Properties predicted by machine learning for possibly hypothetical materials (not calculations).

With ML-r2SCAN, quasi-harmonic to first order, we obtain for Y3TaTiCr3C6 (Cmmm) a r2SCAN-calculated average linear thermal expansivity at room temperature of 6.4 ppm/°C.
Calculations on AgCoZn (P3m1) with ML-r2SCAN, quasi-harmonic to first order yield a r2SCAN-calculated average linear thermal expansivity at room temperature of 18.7 ppm/°C.
With ML-r2SCAN+U, we obtain for Cu3TiO4 (P-1) an α_V/3 at room temperature of 7.8 ppm/°C.
Calculations on Gd3ReO8 (P21/c) with ML-r2SCAN meta-GGA yield an α_V/3 at room temperature of 8.2 ppm/°C.
With ML-r2SCAN meta-GGA, we obtain for TaSn2 (P-3) an α_V/3 at room temperature of 10.1 ppm/°C.
Calculations on Y4Al3Sn (Pmm2) with ML-r2SCAN, quasi-harmonic to first order yield a r2SCAN-calculated average linear thermal expansivity at room temperature of 10.7 ppm/°C.
With ML-r2SCAN+rVV10, we obtain for Li5MgZnAs3 (Cm) an α_V/3 at room temperature of 21.9 ppm/°C.
With ML-r2SCAN, quasi-harmonic to first order, we obtain for SiB (Cmcm) a r2SCAN-calculated average linear thermal expansivity at room temperature of 4.7 ppm/°C.
Calculations on Mg6CoRh (R-3m) with ML-r2SCAN, quasi-harmonic to first order yield a r2SCAN-calculated average linear thermal expansivity at room temperature of 15.6 ppm/°C.
With ML-r2SCAN, quasi-harmonic to first order, we obtain for Bi2VO5(OH) (Pmn21) a r2SCAN-calculated average linear thermal expansivity at room temperature of 12.7 ppm/°C.
Calculations on Be3PoS2 (P3m1) with ML-r2SCAN+rVV10, quasi-harmonic to first order yield a r2SCAN-calculated average linear thermal expansivity at room temperature of 8.1 ppm/°C.
Calculations on MgAl2SiP4 (P212121) with ML-r2SCAN meta-GGA yield an α_V/3 at room temperature of 3.8 ppm/°C.